Machine-learning estimates, not calculations

4H-SiC in P63mc, Al on Si's site next to Te on Si's site
functional: ML-HSE06
complex binding energy (energy cost of separating the pair) for Al<sub>Si</sub>′ + Te<sub>Si</sub><sup>×</sup> ⇌ (Al<sub>Si</sub>–Te<sub>Si</sub>)′: 0.16 eV

alpha-quartz silica, pair made of a carbon atom occupying a silicon lattice site and a rhenium atom occupying a silicon lattice site
functional: estimated HSE06
complex binding energy (energy cost of separating the pair) for C<sub>Si</sub><sup>×</sup> + Re<sub>Si</sub><sup>•</sup> ⇌ (C<sub>Si</sub>–Re<sub>Si</sub>)<sup>•</sup>: 0.74 eV

cubic Sc2O3 in Ia-3, vacancy of O next to interstitial Be
functional: surrogate HSE06
complex binding energy (energy cost of separating the pair) for E<sub>F</sub> = E<sub>v</sub> + E<sub>g</sub>/2: -0.65 eV

Si2N2O in Cmc21, Sc on Si's site next to Zr on Si's site
functional: estimated HSE06
complex binding energy (energy cost of separating the pair) for Sc<sub>Si</sub>′ + Zr<sub>Si</sub><sup>×</sup> ⇌ (Sc<sub>Si</sub>–Zr<sub>Si</sub>)′: 0.08 eV